Within ML-r²SCAN on a learned potential's paths, vacancy-mediated Pt self-diffusion in tetragonal TaPt6In (P4/mmm, No. 123) (path: the easiest) is found to have a migration barrier of 1.70 eV.